ML estimates (not first-principles results)

1. La2Mn2O8Sn (C2/m): ML-r2SCAN+U vibrational free energy (100 K) 60 meV/atom
2. LiLa2(CN2)2F3 (C2/c): ML-r²SCAN vibrational free energy (100 K) 81 meV/atom
3. CrF6KMg (P-31c): ML-r2SCAN+U vibrational free energy (100 K) 53 meV/atom
4. AlBCuO5Sr (P4mm): ML-r2SCAN+U vibrational free energy (100 K) 83 meV/atom
5. Al2AsP (P-4m2): ML-r²SCAN vibrational free energy (100 K) 49 meV/atom
6. KZnF3 (P212121): ML-r²SCAN vibrational free energy (100 K) 37 meV/atom
7. SrMgGe2O6 (C2/c): ML-r²SCAN vibrational free energy (100 K) 70 meV/atom
8. thulium hafnate (Tm2Hf2O7) (Fd-3m): ML-r²SCAN vibrational free energy (100 K) 56 meV/atom
9. AlNaSe4Zn2 (I-42m): ML-r2SCAN+rVV10 vibrational free energy (100 K) 26 meV/atom
10. AcPS4 (P-3): ML-r²SCAN vibrational free energy (100 K) 40 meV/atom
11. Ra6Te3SeO2 (C2/m): ML-r2SCAN+rVV10 vibrational free energy (100 K) 8 meV/atom
12. Ag7Au12Pt3Zr2 (P2/m): ML-r²SCAN vibrational free energy (100 K) 10 meV/atom
13. Ba3LaO12V3 (Cm): ML-r²SCAN vibrational free energy (100 K) 60 meV/atom
14. CdBeS2 (Pmc21): ML-r²SCAN vibrational free energy (100 K) 48 meV/atom
15. Ca2O6PTi (P2_1/m): ML-r2SCAN+U vibrational free energy (100 K) 76 meV/atom
16. ThGe (Fm-3m): ML-r²SCAN vibrational free energy (100 K) 15 meV/atom